Surrogate-model predictions

ZnSe, diffusing Zr interstitials, q = +2, zinc-blende / surrogate r2SCAN / migration barrier 1.39 eV
Ge, Au_i with charge -1, diamond-cubic / ML-r2SCAN / migration enthalpy 0.5 eV
TiO2, Pt in interstitial configuration in the +4 charge state, anatase / ML-HSE06 / rate-limiting migration barrier 1.79 eV
GeO2 (P3121), As(i) [+1], α-quartz / estimated r2SCAN / hopping barrier for long-range diffusion 0.98 eV
WC-type TaN, B on the N site paired with a N vacancy / estimated r2SCAN / migration barrier 4.49 eV
SiC (P63mc), Cr_Si + V_Si complex in the +1 charge state, 4H / ML-estimated r2SCAN / migration barrier 5.61 eV
LaAlO3 (R-3c), Si migration by the interstitial mechanism, rhombohedral, charge +4 / ML-predicted r2SCAN / migration barrier 2.09 eV
GaSb, Ta in interstitial configuration, q = +2, zinc-blende / ML-predicted HSE06 / migration barrier 1.67 eV
ZrO2 (P42/nmc), +1 state of Ti_i, tetragonal / ML-estimated HSE06 / hopping barrier for long-range diffusion 2.34 eV
TiC (Fm-3m), vacancy-mediated tantalum diffusion, rock-salt, on C's site, paired with a vacancy of C / ML-r2SCAN / hopping barrier for long-range diffusion 5.4 eV
HfO2 (P21/c), interstitial W diffusion, monoclinic, charge +3 / estimated r2SCAN / diffusion barrier 2.85 eV
ZrSiO4 (I41/amd), interstitial Sn diffusion, zircon-type, charge 0 / estimated r2SCAN / migration barrier 0.36 eV
ZnTe, As in interstitial configuration in charge state +1, zinc-blende / surrogate HSE06 / long-range migration barrier 0.51 eV
β-silicon nitride (No. 176), interstitial vanadium diffusion, singly positive / ML-estimated HSE06 hybrid DFT / migration barrier 0.61 eV
BAs (F-43m), Lu(B) diffusing via V(B), q = -3, zinc-blende / ML-estimated r2SCAN / hopping barrier for long-range diffusion 3.84 eV
Cu2O (Pn-3m), +3 state of the Sb interstitial, cuprite / ML-estimated HSE06 / migration barrier 0.99 eV
diamond, interstitial Zr atom [+1] / ML-estimated r2SCAN / migration barrier 2.48 eV
GaP (F-43m), As_P–V_P complex [+1], zinc-blende / ML-predicted HSE06 / migration enthalpy 3.02 eV
Al2O3, diffusing Re interstitials in charge state +2, θ-phase / ML-estimated r2SCAN / migration barrier 1.18 eV
SiO2, Mg_i(0), α-quartz / surrogate r2SCAN / migration barrier 0.7 eV
Mo, Ba_Mo + V_Mo complex, bcc / ML-estimated r2SCAN / rate-limiting migration barrier 1.95 eV
bixbyite Y2O3, Cl on O moving with a neighbouring V_O, q = +3 / ML-r2SCAN / migration barrier 1.77 eV
GaN (P63mc), oxygen migration by the interstitial mechanism, wurtzite, charge +2 / ML-r2SCAN / activation energy for migration 1.98 eV
zinc-blende CdTe, 0 state of Cd-site Zr with an adjacent Cd vacancy / estimated r2SCAN / activation energy for migration 1.34 eV
InGaAs2, Lu on interstitial sites carrying total charge +1, ordered zinc-blende / estimated r2SCAN / hopping barrier for long-range diffusion 1.11 eV
WS2, interstitial As atoms [-1], bulk 2H / ML-r2SCAN / migration energy 0.99 eV
wurtzite ZnO, interstitial Co with charge +1 / ML-predicted r2SCAN / diffusion barrier 0.81 eV
Si2N2O (Cmc21), interstitial barium diffusion, orthorhombic, charge +2 / ML-HSE06 / migration barrier 1.37 eV
wurtzite AlN, +1 state of the I_N-V_N pair / surrogate r2SCAN / migration energy 5.1 eV
Si, interstitial Pd atoms in the +1 charge state, diamond-cubic / surrogate HSE06 / long-range migration barrier 0.26 eV
BeO, mobile interstitial Ta in the +1 charge state, wurtzite / estimated r2SCAN / kinetic barrier to long-range diffusion 1.97 eV
zinc-blende InP, interstitial Cr in the +2 charge state / ML-HSE06 / energy barrier for diffusion (excluding formation) 1 eV